Surrogate-model predictions

crystal  symmetry  system  method  result
4H-SiC  -  nearest-neighbour configuration of the F_Si substitutional defect and B on the Si sublattice  ML-HSE06  stabilization energy of the pair in B_Si(-1) + F_Si(+1) → B_Si–F_Si(0) 0.97 eV
monoclinic HfO2  P21/c  nearest-neighbour pair of an extra Be atom between lattice sites and a single Al atom replacing Hf  surrogate HSE06  Fermi-level-dependent binding energy at the conduction band's bottom 0.35 eV